A fitted model's guesses (not first-principles results):

Compound; Space group; System; Functional; Result
(210)-oriented Sc2MoO6 surface; I41/acd, tetragonal; from the bulk band edges; ML-HSE06; VBM depth below vacuum 7.94 eV
CdBe2S3; Fdd2, orthorhombic; -; ML-r²SCAN; optical permittivity ε_opt 5.26